amorphous Ga0.6Sn0.4O1.7/4H-SiC interface / ML-r2SCAN with hybrid band edges (remark: a learned potential made the glass; this method failed a lab check) / conduction band offset (Ga0.6Sn0.4O1.7 relative to 4H-SiC) -1.69 eV
amorphous Tb0.9Hf0.1O1.55/4H-SiC interface / ML-r2SCAN with hybrid band edges (remark: a learned potential made the glass; this method failed a lab check; 4f levels left out) / conduction band offset (Tb0.9Hf0.1O1.55 relative to 4H-SiC) -0.15 eV
amorphous La0.6Y0.4O0.91N0.39/4H-SiC interface / ML-r2SCAN with hybrid band edges (remark: a learned potential made the glass; this method failed a lab check) / conduction band offset (La0.6Y0.4O0.91N0.39 relative to 4H-SiC) -0.40 eV
amorphous Mg0.8Hf0.2O0.87N0.22/InGaP2 interface / ML-r2SCAN with hybrid band edges (remark: a learned potential made the glass; this method failed a lab check) / conduction band offset (Mg0.8Hf0.2O0.87N0.22 relative to InGaP2) 1.30 eV
amorphous La0.8Si0.2O1.16N0.29/4H-SiC interface / ML-r2SCAN with hybrid band edges (remark: a learned potential made the glass; this method failed a lab check) / conduction band offset (La0.8Si0.2O1.16N0.29 relative to 4H-SiC) 0.52 eV
amorphous Si0.6Al0.4O0.72N0.72 on InGaAs2 / ML-r2SCAN with hybrid band edges (remark: a learned potential made the glass; this method failed a lab check) / conduction band offset (Si0.6Al0.4O0.72N0.72 relative to InGaAs2) 3.36 eV
amorphous Ti0.6P0.4O2.2/4H-SiC interface / ML-r2SCAN with hybrid band edges (remark: a learned potential made the glass; this method failed a lab check) / conduction band offset (Ti0.6P0.4O2.2 relative to 4H-SiC) 0.61 eV
amorphous Al0.7B0.3O1.5/4H-SiC interface / ML-r2SCAN with hybrid band edges (remark: a learned potential made the glass; this method failed a lab check) / conduction band offset (Al0.7B0.3O1.5 relative to 4H-SiC) 1.51 eV
amorphous Ta0.7Al0.3O2.2 on Si3Ge / ML-r2SCAN with hybrid band edges (remark: a learned potential made the glass; this method failed a lab check) / conduction band offset (Ta0.7Al0.3O2.2 relative to Si3Ge) 1.00 eV
amorphous Sm0.7Er0.3O1.5 on GaN / ML-r2SCAN with hybrid band edges (remark: a learned potential made the glass; this method failed a lab check; 4f levels left out) / conduction band offset (Sm0.7Er0.3O1.5 relative to GaN) 1.23 eV
amorphous Al0.7Ba0.3O0.82N0.35/4H-SiC interface / ML-r2SCAN with hybrid band edges (remark: a learned potential made the glass; this method failed a lab check) / conduction band offset (Al0.7Ba0.3O0.82N0.35 relative to 4H-SiC) 0.44 eV
amorphous Hf0.7P0.3O2.15 on GaN / ML-r2SCAN with hybrid band edges (remark: a learned potential made the glass; this method failed a lab check) / conduction band offset (Hf0.7P0.3O2.15 relative to GaN) 2.79 eV